README: all listed values are machine-learned estimates of what the stated method would give and should not be cited as calculations or measurements. Some random noise has been added.

System: Cu2O with one Zr atom in an interstitial position sitting right next to substitutional Ta on the Cu site; functional: estimated HSE06; neutral complex binding energy: about 1.3 eV.
The neutral-state binding energy that estimated HSE06 assigns to an extra F atom between lattice sites next to the Sn-on-Mo substitution in bulk 2H-MoS2 is 0.50 eV.
The short answer is that the estimated HSE06 complex binding energy (sum of the two neutral formation energies minus that of the neutral pair) for the 1NN complex of Hf substituting for Si with substitutional W on the Si site in 3C-SiC is 0.6 eV.
In this work, the neutral-pair binding energy for the 1NN complex of P on the O sublattice with a single Mo atom replacing Zr in ZrO2 at the estimated HSE06 level is 1.43 eV.
The estimated HSE06 prediction for the pair dissociation energy (energy needed to split the neutral pair into isolated neutral defects) of the Te-on-S substitution and Fe on the Zn sublattice on neighbouring sites in zinc-blende ZnS is about 0.6 eV.
The estimated HSE06 defect-defect binding energy for a vacancy on the O sublattice directly beside Cl substituting for O in zircon, ZrSiO4 (remark: all defects neutral) is 1.0 eV.
The short answer is that the estimated HSE06 binding energy (separated minus paired, all defects neutral) for α-Al2O3 with C substituting for O sitting right next to an interstitial Sc atom is about 7.1 eV.
For one B atom in place of a host Al atom directly beside a single Li atom replacing La in LaAlO3 (R-3c), we find the estimated HSE06 binding energy (separated minus paired, all defects neutral) to be about 0.9 eV.
Checked the estimated HSE06 neutral-pair binding energy (positive when the pair is more stable than its separate neutral parts) for an interstitial vanadium atom immediately neighbouring the Sb-on-O substitution in ZrSiO4 (I41/amd) and got 3.5 eV.
Here the binding energy for a pair of adjacent defects in monolayer MoS2 comprising the Cr-on-Mo substitution and the V_Mo defect (remark: all defects neutral) is given by estimated HSE06 as 0.65 eV.
The table lists the estimated HSE06 binding energy for the nearest-neighbour pair of the O monovacancy and an extra Ti atom between lattice sites in Y2O3 (remark: all defects neutral) as 1.8 eV.
In estimated HSE06, the neutral binding energy (referenced to the two isolated neutral defects, positive if pairing is favoured) associated with a complex of one Re atom in place of a host Sr atom and an interstitial Ag atom at nearest-neighbour separation in SrTiO3 is 3.08 eV.
The neutral-pair binding energy obtained with estimated HSE06 for the Sb_O substitutional defect as a nearest neighbour of a single Sb atom replacing O in rock-salt MgO is 2.75 eV.
According to estimated HSE06, the neutral binding energy (referenced to the two isolated neutral defects, positive if pairing is favoured) for Cl on the O sublattice paired with Ta at a site normally held by In at nearest-neighbour distance in bixbyite In2O3 equals about -1.2 eV.
The estimated HSE06 prediction for the pair binding strength (energy by which the neutral pair lies below its separate neutral constituents) of one Na atom in place of a host B atom as a nearest neighbour of a single Hf atom replacing B in bulk hexagonal BN is 4.7 eV.
We consider the Ti interstitial and one Te atom in place of a host O atom on neighbouring sites in cuprite Cu2O (remark: all defects neutral), for which the estimated HSE06 defect-pair binding energy is 0.0 eV.
For reference, the estimated HSE06 defect-pair binding energy for Pd at a site normally held by Ga in the first coordination shell of the vanadium interstitial in GaP (remark: all defects neutral) is about 2.30 eV.
